Neural-network predictions for materials that may not exist.

Ba₇Ti₅Ni₇Pd(011̄) in P1 was studied in an ML model of the study of adsorption in HSE06 (starting from r²SCAN's structures), where its OH adsorption energy (HSE06) equals -2.1 eV.

Cr₃Rh₄Ge(114) in I4/mmm was studied in ML-r2SCAN, where its r2SCAN-calculated adsorption energy E_ads for CO equals -2.1 eV.

Within ML-RPBE, Th₇Ir₃(112̄0) in P6₃mc is found to have a RPBE-calculated adsorption energy E_ads for OH of -2.2 eV.

Within ML-RPBE, Ti₃Rh₂Cd₃(111) in P4/mmm is found to have an Ead of H using RPBE of -0.6 eV.

YAlIn₄(112) in Cmcm was studied in ML-r2SCAN, where its E_ads(S) from r2SCAN equals -1.9 eV.

Within ML-r2SCAN, GdPt₂In(101̄2) in P6₃/mmc is found to have an E_ads(N) from r2SCAN of -0.2 eV.

Within an ML model of the study of adsorption in HSE06+D4 (starting from r²SCAN's structures), Ni₂GeP(100) in Pnma is found to have a ΔE_S* (HSE06+D4) of -0.8 eV.

Ca₂TiN(0001) in P6₃/mmc was studied in ML-RPBE, where its Ead of C using RPBE equals 2.8 eV.

Hf₂TiAs(0001) in P6₃/mmc was studied in ML-r2SCAN, where its E_ads(O) from r2SCAN equals -3.9 eV.

NiSnTeO₆(001) in P1 was studied in an ML model of the study of adsorption in HSE06+D4 (starting from r²SCAN's structures), where its HSE06-D4 adsorption energy of OH equals 1.1 eV.

Within ML-RPBE, ZrCuSiNi₂Mo(101) in P4/mmm is found to have a RPBE-calculated adsorption energy E_ads for CO of -2.0 eV.

Fe₅B₂As(110) in F4̄3m was studied in ML-RPBE, where its Ead of H using RPBE equals -0.4 eV.

Within an ML model of the study of adsorption in HSE06+D4 (starting from r²SCAN's structures), Mg₂Ru₂In(010) in Cmmm is found to have a ΔE_H* (HSE06+D4) of -0.6 eV.

Fe₅Al₈(0001) in R3̄m was studied in ML-RPBE, where its Ead of O using RPBE equals -1.1 eV.

Within ML-RPBE, the (0001) surface of Mg2Co15Zn2 in R-3m is found to have an Ead of S using RPBE of -1.7 eV.

Within ML-RPBE, CeMg₂P₂(001) in I4/mmm is found to have an Ead of N using RPBE of -0.5 eV.